Estimated by a model fitted to DFT

ML-estimated DFT-HSE06 run on baddeleyite-type hafnium oxide, Al–vacancy defect pair (AlHf–VHf) finished: pairing energy for Al_Hf′ + v_Hf^× → (Al_Hf-v_Hf)′ (positive if bound) = 0.77 eV
ML-estimated DFT-HSE06 run on hexagonal boron nitride, F–Zr defect pair (FN–ZrB) (remark: shallow levels aren't counted) finished: (+1/-1) level relative to the valence band maximum = 3.7 eV
ML-predicted DFT-HSE06 run on wurtzite GaN (P63mc), As on N's site next to Na on Ga's site finished: pairing energy for neutral defects (positive if bound) = 1.5 eV
ML-estimated DFT-HSE06 run on 4H-silicon carbide, F–C defect pair (F_C–C_i) finished: pairing energy for F_C^• + C_i′′ → (F_C-C_i)′ (positive if bound) = 4.81 eV
ML-DFT-HSE06 run on calcium fluoride (CaF2) (Fm-3m), Al–Cr defect pair (Al_Ca–Cr_i) (remark: shallow levels aren't counted) finished: (+2/+1) level relative to the valence band maximum = 5.52 eV
ML-estimated DFT-HSE06 run on wurtzite AlN (P63mc), Ga on N's site next to Te on N's site finished: pairing energy for neutral defects (positive if bound) = 2.73 eV
surrogate DFT-HSE06 run on monoclinic zirconia, Ge–Na defect pair (Ge_Zr–Na_i) finished: pairing energy for Ge_Zr^× + Na_i^• → (Ge_Zr-Na_i)^• (positive if bound) = 0.53 eV
surrogate DFT-HSE06 run on β-gallium oxide, Fe–Co defect pair (Fe_Ga–Co_i) (remark: shallow levels aren't counted) finished: (+1/0) level relative to the valence band maximum = 3.23 eV
ML-estimated DFT-HSE06 run on sapphire (alumina), Cd–Ni defect pair (Cd_Al–Ni_i) finished: pairing energy for Cd_Al′ + Ni_i^× → (Cd_Al-Ni_i)′ (positive if bound) = 0.38 eV
ML-estimated DFT-HSE06 run on β-Si3N4 (P63/m), Li on Si's site next to Mg on Si's site (remark: shallow levels aren't counted) finished: (+1/0) level relative to the valence band maximum = 0.36 eV
ML-predicted DFT-HSE06 run on alpha-quartz SiO2 (P3221), interstitial K next to interstitial Na (remark: shallow levels aren't counted) finished: (+2/0) level relative to the valence band maximum = 5.13 eV
estimated DFT-HSE06 run on diamond (carbon), Pt–H defect pair (Pt_C–H_i) finished: pairing energy for neutral defects (positive if bound) = 2.04 eV